Estimated by a model fitted to DFT

Si, pair made of a copper interstitial and substitutional phosphorus by ML-HSE06 hybrid DFT => binding energy E_b (neutral defects, energy released on pairing) 0.45 eV
rutile TiO₂, pair made of a nitrogen interstitial and a beryllium interstitial by ML-estimated HSE06 hybrid DFT => binding energy E_b (Beᵢ⁺² + Nᵢ⁺³ ⇌ (Beᵢ-Nᵢ)⁺⁵, energy released on pairing) 0.16 eV
α-quartz SiO₂, pair made of scandium incorporated on the silicon sublattice and germanium incorporated on the silicon sublattice by surrogate HSE06 hybrid DFT => binding energy E_b (neutral defects, energy released on pairing) 0.11 eV
m-HfO₂, pair made of titanium incorporated on the hafnium sublattice and bromine incorporated on the oxygen sublattice by surrogate HSE06 hybrid DFT => binding energy E_b (Br_O⁺¹ + Ti_Hf⁰ ⇌ (Br_O-Ti_Hf)⁺¹, energy released on pairing) 0.67 eV
GaN, pair made of an oxygen interstitial and carbon incorporated on the gallium sublattice by surrogate HSE06 hybrid DFT => binding energy E_b (C_Ga⁺¹ + Oᵢ⁰ ⇌ (C_Ga-Oᵢ)⁺¹, energy released on pairing) 1.42 eV
alpha-Al₂O₃, pair made of a sodium interstitial and cadmium incorporated on the aluminum sublattice by ML-predicted HSE06 hybrid DFT => binding energy E_b (neutral defects, energy released on pairing) 7.62 eV
cubic BN, pair made of silicon incorporated on the boron sublattice and niobium incorporated on the boron sublattice by estimated HSE06 hybrid DFT => binding energy E_b (neutral defects, energy released on pairing) 1.65 eV
monoclinic Ga₂O₃, pair made of zinc incorporated on the gallium sublattice and tantalum incorporated on the gallium sublattice by estimated HSE06 hybrid DFT => binding energy E_b (Ta_Ga⁺² + Zn_Ga⁰ ⇌ (Ta_Ga-Zn_Ga)⁺², energy released on pairing) 0.33 eV